Properties predicted by machine learning for materials that may not exist

ML-r2SCAN meta-GGA predicts that orthorhombic La6ScZn5 in Cmmm has an estimated band gap of 0.00 eV.
ML-r2SCAN+rVV10 with HSE06 band edges predicts that a KZnF3(100)/BaMg2As2(10-11) stack has a valence offset (film less substrate) of -4.43 eV.
ML-r2SCAN meta-GGA predicts that orthorhombic BaSnS3 in Pnma has an electronic permittivity of 6.81.
ML-r2SCAN+rVV10 with HSE06 band edges predicts that a Mn_Ag center in tetragonal Ag2MnGeTe4 in I-42m (in the growth that favours it most) (remark: further charges may be stable) has a formation energy with Fermi level in mid gap of 0.37 eV.
ML-PBEsol + spin-orbit coupling gives BaTlRuPt in P4 a resistivity at 300 K of 52 μΩ cm.
ML-r2SCAN meta-GGA predicts that orthorhombic La2WZn2Ge3 in Amm2 has a bulk modulus of 93 GPa.
ML-r2SCAN+U predicts that monoclinic Ba3Mn2V4O14F2 in C2/m has an estimated band gap of 2.50 eV.
an ML model of the study of a defect (r2SCAN, against HSE06's band edges) gives a Sb_Ge center in trigonal GeO2 in P3_221 (remark: further charges may be stable) a defect's formation energy in mid-gap, under the growth that favours it of 0.73 eV.
ML-HSE06 + spin-orbit coupling gives Al0.1875Ga0.8125As0.75P0.25/Al0.0625Ga0.9375As on In0.25Ga0.75As(001) (remark: this method failed a lab check) a hole barrier from the first layer into the second of -0.12 eV.
ML-r2SCAN+rVV10 gives C15H15FN4O2S2 in P-1 a formation energy of -0.15 eV per atom.
ML-r2SCAN+rVV10 with HSE06 band edges predicts that an InGaN2(100) [wurtzite (11-20)]/Sb2Te3(0001) stack, lattice match 2 has a valence offset (film less substrate) of -0.73 eV.
ML-r2SCAN meta-GGA gives the (100) surface of Cu3Mg5TaN6 in C2 (from the bulk band edges) an ionization potential of 3.85 eV.
ML-RPBE predicts that a (2 1 3) slab of tetragonal SrCu9Si4 in I4/mcm has an adsorption energy of O by RPBE of -0.54 eV.
ML-r2SCAN+rVV10 predicts that amorphous Zr62Y38 oxynitride with 25% N (remark: a learned potential made the glass) has a formation energy of -3.20 eV/atom.
ML-HSE06 hybrid DFT predicts that monoclinic Ca3Hf3Tl4SiSnO14 in P2_1/c has an estimated band gap of 2.57 eV.
ML-r2SCAN meta-GGA gives NbNi3 deposited on Ga2AsSb(110) an interface energy of 0.74 J/m².
ML-r2SCAN meta-GGA predicts that trigonal Sr2La2In4SnGe8Rh11 in P3m1 has a bulk modulus of 102 GPa.
ML-r2SCAN meta-GGA gives monoclinic Mo6NiZn3N2 in P2_1 an estimated band gap of 0.00 eV.
ML-HSE06 + spin-orbit coupling predicts that an Al0.875Ga0.125As/Al0.25Ga0.75As0.5P0.5 heterostructure on a (001) GaAs substrate (remark: this method failed a lab check) has a hole barrier from the first layer into the second of -0.21 eV.
ML-r2SCAN meta-GGA predicts that a (3 2 1) slab of cubic Y12Mg6Al in Im-3 has a work function of 3.31 eV.
ML-r2SCAN+rVV10 predicts that Ce15Th5Zn4Se16 in Cccm has a formation energy of -1.67 eV per atom.
ML-r2SCAN+rVV10 gives hexagonal AgC6In4 in P-6m2 a shear modulus of 46.3 GPa.
an ML model of a dielectric-dependent hybrid + spin-orbit coupling predicts that a SrHfO3/PbHfO3 heterostructure on a (001) SrTiO3 substrate (remark: this method failed a lab check) has an electron barrier from the first layer into the second of -1.97 eV.
an ML model of a learned potential gives melt-quenched amorphous As17Ge13Te70 a density of 5.37 g/cm³.